Machine-learning estimates, not calculations

We ran ML-estimated HSE06 on the C_O-Hf_La pair in hexagonal La2O3 and found that its binding energy (positive if they attract) (C_O(+4) + Hf_La(+1) → C_O–Hf_La(+5)) is 0.59 eV.